compound	symmetry	theory	bare plasma frequency ω_pl [eV]
RhNiCaP2	I-4m2	ML-r2SCAN	3.91